At the ML-r2SCAN+rVV10 level, triclinic C12F16Br4CuN2 (P-1) shows a separation of the two highest valence bands in the VBM spin channel of 0.48 eV.
At the ML-r2SCAN+U level, trigonal UGaCsCl6 (P-31c) shows a separation of the two highest valence bands in the VBM spin channel of 0.00 eV.
According to ML-r2SCAN+rVV10, Sc3Fe4BiSe12 (Cc) has a separation of the two highest valence bands in the VBM spin channel of 0.06 eV.
According to ML-r2SCAN+U, ZnNi7Al16O32 (Cm) has a separation of the two highest valence bands in the VBM spin channel of 0.02 eV.
At the ML-r2SCAN+U level, monoclinic CrK2I4 (C2/m) shows a separation of the two highest valence bands in the VBM spin channel of 0.52 eV.
At the ML-r2SCAN meta-GGA level, monoclinic As2MgMnS4Br2 (C2/m) shows a separation of the two highest valence bands in the VBM spin channel of 0.05 eV.
At the ML-r2SCAN+U level, rhombohedral InCrB2S6 (R-3) shows a separation of the two highest valence bands in the VBM spin channel of 0.03 eV.
According to ML-r2SCAN meta-GGA, orthorhombic AlCu2InSr2O7 (Ibam) has a separation of the two highest valence bands in the VBM spin channel of 0.00 eV.
At the ML-r2SCAN+rVV10 level, KRb4Pu4Ag3I24 (P-4b2) shows a separation of the two highest valence bands in the VBM spin channel of 0.01 eV.
At the ML-r2SCAN+U level, triclinic Li2FeCoP2O8F2 (P-1) shows a separation of the two highest valence bands in the VBM spin channel of 0.04 eV.
At the ML-r2SCAN+U+rVV10 level, trigonal VInRbBr6 (P-31c) shows a separation of the two highest valence bands in the VBM spin channel of 0.00 eV.
At the ML-r2SCAN+U level, Ni3Mn2NbO9 (P-3m1) shows a separation of the two highest valence bands in the VBM spin channel of 0.11 eV.
At the ML-r2SCAN meta-GGA level, triclinic TaCuO3F (P-1) shows a separation of the two highest valence bands in the VBM spin channel of 0.01 eV.
According to ML-r2SCAN+U, orthorhombic Ni3VNaN6O21 (Amm2) has a separation of the two highest valence bands in the VBM spin channel of 0.03 eV.
At the ML-r2SCAN+U level, orthorhombic TiCeF6 (Immm) shows a separation of the two highest valence bands in the VBM spin channel of 0.18 eV.
At the ML-r2SCAN+U level, monoclinic Mo2SnSrO6 (C2/c) shows a separation of the two highest valence bands in the VBM spin channel of 0.02 eV.